Surrogate-model predictions

estimated r2SCAN+rVV10 predicts that CsCl-type TmTl(110)/rock-salt LiI(110) (remark: this method failed a lab check: work of separation) has a work of separation of 0.6 J/m².
estimated r2SCAN+rVV10 gives orthorhombic Pd<sub>3</sub>S(001)/fcc Au(110) a work of separation of 2.7 J/m².